1. tetragonal AlGa7La3Sr4 in P4_2/mmc, neutral Ga vacancy (V_Ga), Ga-rich limit: ML-DFT (r2SCAN) E_form 1.00 eV
2. Ni2Si deposited on diamond(111): ML-r2SCAN with HSE06 band edges (remark: this method failed a lab check) n-type Schottky barrier 4.46 eV
3. Nb4CoGe in P4/mcc: ML-DFT (r2SCAN) rigidity modulus 106 GPa
4. Na(110) bonded to SiO2(111) (α-cristobalite type): ML-r2SCAN+rVV10 (remark: this method failed a lab check) work of interfacial separation per unit area 0.92 J m⁻²
5. monoclinic P14Sr3 in P2_1/c, O incorporated on the P sublattice (O_P): ML-r2SCAN with HSE06 band edges (remark: further charges may be stable) acceptor ionization energy (1-/0) 1.64 eV
6. nickel containing dissolved beryllium at 400 kelvin: ML-DFT (r2SCAN) grain boundary segregation free energy -0.40 eV
7. Pd, isolated Ir solute atom: ML-DFT (r2SCAN) ΔH_sol (elemental solute reference) 0.46 eV
8. tetragonal HgMg5S10Sr4 in I4/mmm: ML-DFT (r2SCAN) predicted band gap 1.20 eV
9. monoclinic Pd2Pt8V in C2/m, (1 3 1) facet: ML-DFT (r2SCAN) specific surface energy 1.76 J m⁻²
10. Cs3LaBr6 in C2/c: ML-r2SCAN+rVV10 hole effective mass m_h* 8.8 m_e
11. CoB2 in P6/mmm, (0001) surface: ML-r2SCAN+rVV10 workfunction 5.33 eV
12. trigonal Co3Mg2O8 in P31m, neutral O vacancy (V_O), O-rich limit: ML-r2SCAN+U E_form 1.55 eV
13. Mg solute in hcp Co at 600 K: ML-DFT (r2SCAN) grain boundary segregation free energy -0.46 eV
14. monoclinic MoO8Ta2 in Cm: ML-r2SCAN+rVV10 average electron effective mass 1.00 m_e
15. monoclinic CeRb2S4Y in P2/m: ML-hybrid DFT (HSE06) predicted band gap 2.81 eV
16. TaRu3 in Pm-3m, Ru and Ta on each other's sites, charge: 0: ML-DFT (r2SCAN) energy cost of swapping two nearby atoms 0.57 eV